Surrogate-model predictions

At the ML-r²SCAN+rVV10 level, CaTi2O4(010) deposited on NbGa3(112) shows a work of separation W_sep of 2 J/m2. According to ML-r²SCAN+rVV10, Re(10-11) deposited on ScAl3N4(010) [wurtzite (11-20)] (remark: this method failed a lab check: work of separation) has a work of separation W_sep of 2.9 J/m2. According to ML-r²SCAN+rVV10, BiO2(111) deposited on PbCl2(001) has a work of separation W_sep of 0.6 J/m2. According to ML-r²SCAN+rVV10, P63/mmc Ti2GaC(0001) on P41212 SiO2(001) (remark: this method failed a lab check: work of separation) has a work of separation W_sep of 3.1 J/m2. According to ML-r²SCAN+rVV10, PbS(100) deposited on ZnAl2Te4(100) has a work of separation W_sep of 0.2 J/m2. According to ML-r²SCAN+rVV10, P4/nmm ZrS(001) on Fm-3m ZrB12(100) has a work of separation W_sep of 2.1 J/m2. According to ML-r²SCAN+rVV10, the Ga-terminated Ti2GaC(0001)/Ni(001) interface (remark: this method has passed no lab check, and failed one on pairs that react) has a work of separation W_sep of 4.4 J/m2. At the ML-r²SCAN+rVV10 level, the BaF2(110)/La(001) interface (remark: this method failed a lab check: a work of adhesion's change between two substrates) shows a work of separation W_sep of 0.7 J/m2. At the ML-r²SCAN+rVV10 level, LaRu2(111) deposited on LuPd(110) shows a work of separation W_sep of 2.5 J/m2. According to ML-r²SCAN+rVV10, P4/mmm Ba2Nb5O9(001) on R-3m Pt3Te4(0001) has a work of separation W_sep of 1.1 J/m2. At the ML-r²SCAN+rVV10 level, NbTe4(110) deposited on TaP(103) shows a work of separation W_sep of 0.7 J/m2. According to ML-r²SCAN+rVV10, TiSi2(010) [Cmcm] deposited on YPd3(111) has a work of separation W_sep of 3.3 J/m2. According to ML-r²SCAN+rVV10, Pm-3n V3Sb(111) on P63/mmc Lu(0001) has a work of separation W_sep of 3.5 J/m2. According to ML-r²SCAN+rVV10, Im-3m Na(110) on P21/c SrBiO3(010) (remark: this method failed a lab check: work of separation) has a work of separation W_sep of 1.9 J/m2. At the ML-r²SCAN+rVV10 level, TaMoN(001) deposited on SrO(100) (remark: this method failed a lab check: work of separation) shows a work of separation W_sep of 0.8 J/m2. According to ML-r²SCAN+rVV10, P63/mmc VP(10-10) on R-3m PtCoO2(11-20) has a work of separation W_sep of 2.7 J/m2.